Machine-learning estimates, not calculations

formula	space group	case	functional	result
4H-SiC	-	nearest-neighbor pair of nitrogen in place of one silicon atom and fluorine in place of one silicon atom	ML-predicted HSE06	binding energy (Fermi level at the conduction band's bottom) 1.84 eV
monoclinic HfO2	-	B on Hf's site next to S on O's site	ML-predicted HSE06	energy lowering upon pairing, B_Hf(-1) + S_O(+6) → B_Hf–S_O(+5) 5.04 eV
wurtzite AlN	-	nitrogen vacancy beside substitutional arsenic on the aluminum sublattice	surrogate HSE06	pair binding energy (As_Al(0) + v_N(-1) → As_Al–v_N(-1)) 3.17 eV
α-Al2O3	-	F_i defect in the first coordination shell of one N atom in place of a host O atom	surrogate HSE06	association energy for N_O(+1) + F_i(0) → N_O–F_i(+1) 2.18 eV
diamond cubic Si	-	defect pair of interstitial hydrogen and interstitial vanadium	surrogate HSE06	association energy (positive if bound) for Fermi energy at the conduction band edge 1.69 eV
hexagonal GaN	-	Hf substituting for Ga and one In atom in place of a host Ga atom on neighbouring sites	surrogate HSE06	binding energy evaluated at the conduction band's bottom 0.02 eV
InGaZnO4	P2/m	Hf_In-S_O complex, an ordered alloy	ML-HSE06	fixed-charge binding energy for Hf_In(+1) + S_O(+4) → Hf_In–S_O(+5) -1.16 eV